The following values are all machine-learning estimates of the named functional's results, rather than calculations or measurements. Some random noise has been added.

Entry for In(101)/HfSiO4(101) (zircon structure) with O at a dose of 2.3e14 cm^-2 between film and substrate (remark: not checked against measurements): estimated r2SCAN work of adhesion (energy per area to part the interface into relaxed surfaces, leaving the impurity where the energy is lower) = about 1.4 J/m².
We consider Rh(111) on WO3(010) (monoclinic tungsten trioxide structure) with 1.2e15 S atoms per square centimetre between them (remark: this method failed a lab check: a work of adhesion's change between two substrates), for which the estimated r2SCAN+rVV10 impurity-modified work of separation is 0.6 J/m².
This section concerns interstitial W in the first coordination shell of Ni substituting for Al in Al2O3 (C2/m) (remark: all defects neutral), whose binding energy in estimated HSE06 is 5.1 eV.
We consider Bi on the Ge sublattice at the Ge(001) face beneath a layer of Sc5Si3 (remark: an idealized interface), for which the estimated r2SCAN interface segregation energy is -1.8 eV.
Estimated HSE06 binding energy of the added interstitial for Ge (Fd-3m) containing Zn at an interstitial site attached to a complex of one vacancy and four As on adjoining lattice sites (remark: all defects neutral): 3.42 eV.
If you need the pair binding strength (energy by which the neutral pair lies below its separate neutral constituents) for substitutional Cr adjacent to a substitutional Si atom in germanium, estimated HSE06 gives 0.0 eV.
In this work, the work of separation for an interface holding 4.5 B atoms per square nanometre between Tl(0001) and OsB2(110) (ruthenium diboride structure) (remark: not checked against measurements) at the estimated r2SCAN level is 0.9 J/m².
If estimated HSE06 is used for a pair of adjacent defects in zinc-blende BAs comprising one Mn atom in an interstitial position and the Hf interstitial, the resulting pairing energy (isolated neutral defects minus neutral pair, positive if bound) is 1.5 eV.
Here the pair dissociation energy (energy needed to split the neutral pair into isolated neutral defects) for the nearest-neighbour configuration of one O atom in place of a host Te atom and the Au-on-Cd substitution in zinc-blende CdTe is given by estimated HSE06 as about 0.03 eV.
For Ta(110) on corundum-type Al2O3(11-20) with F at a dose of 5.6e14 cm^-2 between them (remark: not checked against measurements), the estimated r2SCAN film-substrate work of separation (including relaxation, with the impurity remaining on the surface where it is more stable) is 1.75 J/m2.
The separation energy per unit area (after relaxation, impurity kept on the side that minimizes the energy) that estimated r2SCAN+rVV10 assigns to Li2O(110) (antifluorite structure) covered first with S at 0.40 monolayer coverage and then with Au(001) (remark: this method failed a lab check: a work of adhesion's change between two substrates) is 0.8 J/m2.
For interstitial Mo paired with the Ga-on-Ti substitution at nearest-neighbour distance in SrTiO3 (remark: all defects neutral), estimated HSE06 gives the pairwise binding energy as 3.3 eV.
Within estimated HSE06, the defect binding energy (pair and separate parts all uncharged, positive means bound) for the 1NN complex of an interstitial Cl atom with Cd substituting for Zn in zinc-blende ZnS comes to 0.6 eV.
If estimated HSE06 is used for a vacant site bordered by three Bi and one P in substitutional positions in Si, the resulting total binding energy (energy released on assembling the neutral cluster from isolated neutral defects) is 7.40 eV.
In this work, the dopant segregation energy for an extra Cl atom between lattice sites at the interface that Si(111) forms with Ru (hcp) (remark: an idealized interface) at the estimated r2SCAN level is -3.6 eV.
The estimated r2SCAN functional places the interface segregation energy (lowest-energy interface site minus semiconductor bulk site) for interstitial Cl at the plane of contact between NiSi2 and Ge(111) (remark: an idealized interface) at -0.5 eV.
